Machine-learning estimates, not calculations

* Ti(0001) grown on Ru2Si(010): ML-estimated r²SCAN+rVV10 work of separation 5.51 J/m²
* TiO(001) grown on HfGe2(001): ML-estimated r²SCAN+rVV10 work of separation 2.2 J/m²
* TiB2(0001) grown on AlSb(100): ML-estimated r²SCAN+rVV10 (remark: this method failed a lab check: work of separation) work of separation 3.16 J/m²
* ferroelectric orthorhombic ZrO2(100) grown on TeO3(01-12): ML-estimated r²SCAN+rVV10 work of separation 2.74 J/m²
* Nb(100) grown on hexagonal NbN(10-10): ML-estimated r²SCAN+rVV10 work of separation 3.8 J/m²
* Pt(100) grown on Sc2Se3(001): ML-estimated r²SCAN+rVV10 (remark: this method failed a lab check: work of separation) work of separation 1.82 J/m²
* SrNbO3(010) grown on CaGeN2(001): ML-estimated r²SCAN+rVV10 (remark: this method failed a lab check: work of separation) work of separation 3.37 J/m²
* Ru(0001) grown on Mo5Si3(100): ML-estimated r²SCAN+rVV10 work of separation 4.87 J/m²
* ThRh3(110) grown on Pd3Sn(111): ML-estimated r²SCAN+rVV10 work of separation 3.43 J/m²
* SrZnO2(101) grown on BaS(100): ML-estimated r²SCAN+rVV10 work of separation 0.74 J/m²
* W2C(010) grown on PdTe2(0001): ML-estimated r²SCAN+rVV10 work of separation 2.44 J/m²
* MnPt(001) grown on Pd3Te2(010): ML-estimated r²SCAN+rVV10 work of separation 3.12 J/m²